Estimates for ideal, clean interfaces

Fm-3m ThGe(100) on R-3m Ca2AsI(10-14) by ML-predicted r2SCAN+rVV10 (remark: this method failed a lab check: work of separation) => work of separation 1.3 J m-2
Pm-3n Nb3Sn(111) on P63/mmc Pt2B(0001) by ML-predicted r2SCAN+rVV10 => work of separation 4.1 J m-2